formula & functional & remark & formation energy [eV/atom] \\
\hline
amorphous Si63La12Al13B12 oxynitride with 60% N & ML-r²SCAN+rVV10 & a learned potential made the glass & -1.9 \\
Si0.76La0.18Al0.06OxNy glass (N/(N+O) = 0.48) & ML-r²SCAN+rVV10 & a learned potential made the glass & -2.2 \\
amorphous Si67Ni19Sr14 oxide & ML-r²SCAN+rVV10 & a learned potential made the glass & -2.9 \\
Si0.96Y0.04OxNy glass (N/(N+O) = 0.45) & ML-r²SCAN+rVV10 & a learned potential made the glass & -2.0 \\
amorphous Ba65La35 oxide & ML-r²SCAN+rVV10 & a learned potential made the glass & -3.1 \\
ZrO2-Ta2O5-SiO2 glass (25.3 mol% SiO2 and 20.5 mol% Ta2O5, balance ZrO2) & ML-r²SCAN+rVV10 & a learned potential made the glass & -3.3 \\
Al2O3-Ta2O5-Nb2O5 glass (37 mol% Ta2O5 and 18 mol% Nb2O5, balance Al2O3) & ML-r²SCAN+rVV10 & a learned potential made the glass & -3.1 \\
Al0.87Si0.13OxNy glass (N/(N+O) = 0.48) & ML-r²SCAN+rVV10 & a learned potential made the glass & -2.2 \\
N34Ni66 glass & ML-DFT (r2SCAN) & a learned potential made the glass & 0.2 \\
Ge26S20Sb9Se45 glass & ML-r²SCAN+rVV10 & a learned potential made the glass & -0.2 \\
La2O3-Al2O3-HfO2 glass (36.8 mol% Al2O3 and 24.6 mol% HfO2, balance La2O3) & ML-r²SCAN+rVV10 & a learned potential made the glass & -3.6 \\
Hf21S40Sb23Se16 glass & ML-r²SCAN+rVV10 & a learned potential made the glass & -0.8 \\